Machine-learning estimates, not calculations

- m-HfO2, one Br atom in place of a host O atom paired with the O monovacancy at nearest-neighbour distance: estimated HSE06 binding energy of the pair in charge state +2 0.48 eV
- 4H-SiC, Au on C's site next to Ti on Si's site: ML-predicted HSE06 binding energy for E_F pinned at mid-gap 1.21 eV
- wurtzite GaN, Ni interstitial paired with substitutional Fe on the Ga site at nearest-neighbour distance: ML-estimated HSE06 complex binding energy with E_F at mid-gap 0.48 eV
- Hf0.5Zr0.5O2 in hafnia's polar orthorhombic form, with Hf and Zr in alternate (001) planes, Ti_Hf-Co_i complex: ML-HSE06 Fermi-level-dependent binding energy at mid-gap 0.37 eV